# Learned estimates of DFT results for known or invented materials (not calculations)

crystal  space group  system  functional  remark  result
Y2O3  Ia-3, no. 206  point defect Cl_O, at the allowed chemical potentials that minimize its formation energy  ML-r2SCAN with HSE06 band edges  further charges may be stable  defect formation energy with EF halfway between the VBM and CBM 0.0 eV
ZnBeS2  Pca21, no. 29  point defect P_S  an ML model of the study of a defect (r2SCAN, against HSE06's band edges, with one trapped carrier's self-interaction removed)  further charges may be stable  formation energy of the defect with the Fermi level at mid-gap, under growth conditions that favour it 0.5 eV
Lu3AlO6  Cmc21, no. 36  point defect Va_O, at the allowed chemical potentials that minimize its formation energy  ML-r2SCAN with HSE06 band edges  further charges may be stable  defect formation energy with EF halfway between the VBM and CBM -0.2 eV
NaDySe2  R-3m, no. 166  point defect Tm_Na, at the allowed chemical potentials that minimize its formation energy  ML-r2SCAN+rVV10 with HSE06 band edges  further charges may be stable  defect formation energy with EF halfway between the VBM and CBM -1.5 eV
Bi25AlO39  P1  Ho on Bi's site, in the growth that favours it most  ML-r2SCAN with HSE06 band edges  further charges may be stable  defect formation energy with EF halfway between the VBM and CBM 0.4 eV
BiSbSe4  P1, no. 1  point defect F_Se, at the allowed chemical potentials that minimize its formation energy  ML-r2SCAN with HSE06 band edges  further charges may be stable  defect formation energy with EF halfway between the VBM and CBM 0.6 eV
Bi2Te2Se  R-3m, no. 166  point defect Cl_i  an ML model of the study of a defect (r2SCAN+rVV10, against HSE06's band edges)  further charges may be stable  formation energy of the defect with the Fermi level at mid-gap, under growth conditions that favour it 1.6 eV
AgCuHgSiSe4  I-4, no. 82  point defect N_Se, at the allowed chemical potentials that minimize its formation energy  ML-r2SCAN with HSE06 band edges  further charges may be stable  defect formation energy with EF halfway between the VBM and CBM 3.2 eV
GeSe2  P21/c  N on Se's site, in the growth that favours it most  ML-r2SCAN+rVV10 with HSE06 band edges  further charges may be stable  defect formation energy with EF halfway between the VBM and CBM 2.4 eV
Mg4Sb2O  Amm2, no. 38  point defect Fe_Sb, at the allowed chemical potentials that minimize its formation energy  ML-r2SCAN+rVV10 with HSE06 band edges  further charges may be stable  defect formation energy with EF halfway between the VBM and CBM 1.7 eV
GaGeO3  P-31m, no. 162  point defect P_Ge  an ML model of the study of a defect (r2SCAN, against HSE06's band edges)  further charges may be stable  formation energy of the defect with the Fermi level at mid-gap, under growth conditions that favour it 0.1 eV
Mg2HgCdS4  I-42m, no. 121  point defect Nd_Hg, at the allowed chemical potentials that minimize its formation energy  ML-r2SCAN with HSE06 band edges  further charges may be stable  defect formation energy with EF halfway between the VBM and CBM 1.0 eV
RbBaAs  Pnma, no. 62  point defect Va_As, at the allowed chemical potentials that minimize its formation energy  ML-r2SCAN+rVV10 with HSE06 band edges  further charges may be stable  defect formation energy with EF halfway between the VBM and CBM 0.4 eV
MgCO3  R-3c, no. 167  point defect Mg_i, at the allowed chemical potentials that minimize its formation energy  ML-r2SCAN with HSE06 band edges  further charges may be stable  defect formation energy with EF halfway between the VBM and CBM 5.3 eV
cubic HfV2O7  Pa-3, no. 205  point defect Ge_V, at the allowed chemical potentials that minimize its formation energy  ML-r2SCAN with HSE06 band edges  further charges may be stable  defect formation energy with EF halfway between the VBM and CBM 1.4 eV
BaLiCuTe2  Pnma, no. 62  point defect H_i  an ML model of the study of a defect (r2SCAN, against HSE06's band edges)  further charges may be stable  formation energy of the defect with the Fermi level at mid-gap, under growth conditions that favour it 1.6 eV
MgSc2O4  Cmcm, no. 63  point defect Sc_i, at the allowed chemical potentials that minimize its formation energy  ML-r2SCAN with HSE06 band edges  further charges may be stable  defect formation energy with EF halfway between the VBM and CBM -1.5 eV
CO2  Pa-3  interstitial F  an ML model of the study of a defect (r2SCAN+rVV10, against HSE06's band edges)  further charges may be stable  formation energy of the defect with the Fermi level at mid-gap, under growth conditions that favour it 2.1 eV
Cd2ZnSe3  Imm2  As on Se's site, in the growth that favours it most  ML-r2SCAN+rVV10 with HSE06 band edges  further charges may be stable  defect formation energy with EF halfway between the VBM and CBM 0.9 eV
C10H11N3O3  P-1  interstitial C, in the growth that favours it most  ML-r2SCAN with HSE06 band edges  further charges may be stable  defect formation energy with EF halfway between the VBM and CBM 2.8 eV
ZnBe2Se3  Cc  Br on Se's site  an ML model of the study of a defect (r2SCAN, against HSE06's band edges, with one trapped carrier's self-interaction removed)  further charges may be stable  formation energy of the defect with the Fermi level at mid-gap, under growth conditions that favour it 0.8 eV
ThCu2As2  P-3m1, no. 164  point defect H_i  an ML model of the study of a defect (r2SCAN, against HSE06's band edges)  further charges may be stable  formation energy of the defect with the Fermi level at mid-gap, under growth conditions that favour it 1.5 eV
SnGe2Si  I-42d, no. 122  point defect H_i  an ML model of the study of a defect (r2SCAN, against HSE06's band edges)  further charges may be stable  formation energy of the defect with the Fermi level at mid-gap, under growth conditions that favour it 1.9 eV
MgFe2Se4  P-1, no. 2  point defect Se_i, at the allowed chemical potentials that minimize its formation energy  ML-r2SCAN with HSE06 band edges  further charges may be stable  defect formation energy with EF halfway between the VBM and CBM 1.1 eV